ML-DFT (r2SCAN) predicts that the BiMg₉In₁₅Sn₇N₃₂(1 1 1̄) surface (space group Cm) has an E_surf of 1.54 J m-2.
ML-DFT (r2SCAN) gives the (10-12) surface of KYMg2Ge2S8 (space group P-3m1) an E_surf of 0.42 J m-2.
ML-DFT (r2SCAN) gives the LiCaSrMg₂AlN₄(0 0 1) surface (space group P2₁/m) an E_surf of 1.10 J m-2.
ML-DFT (r2SCAN) predicts that the Cu₂PdAg₂(0 0 1) surface (space group Immm) has an E_surf of 1.21 J m-2.
ML-r2SCAN+rVV10 predicts that the (101) surface of BaAgSe2 (space group P4/nmm) has an E_surf of 0.53 J m-2.
ML-r2SCAN+rVV10 gives the rhenium tetrabromide(2 0 1̄) surface (space group C2/m) an E_surf of 0.14 J m-2.
ML-DFT (r2SCAN) gives the Mo₂GeSc₂O₉(011̄8) surface (space group R3c) an E_surf of 1.20 J m-2.
ML-r2SCAN+rVV10 predicts that the (100) surface of NaLiGa2Te3 (space group C2/m) has an E_surf of 0.34 J m-2.
ML-DFT (r2SCAN) gives the Ni₈O₂Hf₃(1 0 1̄) surface (space group C2/m) an E_surf of 1.98 J m-2.
ML-DFT (r2SCAN) gives the titanium nickel tin(202̄3) surface (space group P6₃mc) an E_surf of 1.80 J m-2.
ML-r2SCAN+rVV10 gives the (10-10) surface of ThHf (space group P63mc) an E_surf of 1.59 J m-2.
ML-DFT (r2SCAN) gives the ordered KMg₀.₅Zn₀.₅P(0 1 0) surface (space group Ibam) an E_surf of 0.23 J m-2.